Properties predicted by machine learning for real and hypothetical materials

crystal & space group & case & method & remark & result \\
\hline
LaNiIn$_{4}$ & Cmcm & - & ML-r2SCAN, from the Fermi surface & - & mean plasma frequency 4.06 eV \\
Na3BN2 & P21/c & N on B's site & ML-hybrid DFT (HSE06) & further charges may be stable & transition level above valence band (0/-1) 2.97 eV \\
KAgYCl$_{5}$ & C2/c & - & ML-r2SCAN+rVV10 & - & estimated band gap 3.93 eV \\
Nb$_{5}$Si$_{3}$ & I4/mcm & - & ML-DFT (r2SCAN) & without LO-TO splitting & highest zone-center phonon frequency 456 cm-1 \\
Zr$_{0.86}$Ga$_{0.14}$O$_{0.56}$N$_{0.91}$ glass & - & - & ML-DFT (r2SCAN) & a learned potential made the glass & static dielectric constant 28.4 \\
InSb$_{0.1875}$As$_{0.8125}$–In$_{0.5}$Al$_{0.5}$As$_{0.6875}$Sb$_{0.3125}$ heterointerface, pseudomorphic on GaSb(001) & - & - & ML-HSE06 with spin–orbit coupling & this method failed a lab check & hole barrier from the first layer into the second 0.13 eV \\
GaSb$_{0.625}$As$_{0.375}$–Ga$_{0.8125}$Al$_{0.1875}$Sb heterointerface, pseudomorphic on GaAs(110) & - & - & ML-HSE06 with spin–orbit coupling & this method failed a lab check & electron barrier from the first layer into the second -0.04 eV \\
Mg$_{8}$Al$_{4}$TeO$_{17}$(001) surface & P$\bar{1}$ & - & an ML model of the study of adsorption in HSE06+D4 (starting from r2SCAN's structures) & - & adsorption energy of O by HSE06+D4 3.20 eV \\
Ti$_{2}$GeO$_{5}$(110) surface & Ima2 & - & ML-DFT (r2SCAN) & - & ionization energy 6.07 eV \\
ZnCO$_{3}$ & Pmm2 & - & ML-DFT (r2SCAN) & - & mean electron effective mass 0.63 m_e \\
1L MoSi$_{2}$N$_{4}$/Cu (111) interface & - & - & ML-r2SCAN+rVV10 & - & unrelaxed work of separation 0.44 J/m² \\
Si (110) covered by NbPtSi, with Al segregation & - & - & ML-DFT (r2SCAN) & - & interface energy 0.86 J/m² \\